# Learned estimates of DFT results for real and hypothetical materials (not calculations)

[ML-r²SCAN+rVV10 with HSE06 band edges] tetragonal Ta₂Ni(211)/orthorhombic BaH₂(100) interface (remark: this method failed a lab check): n-type Schottky barrier height = 1.1 eV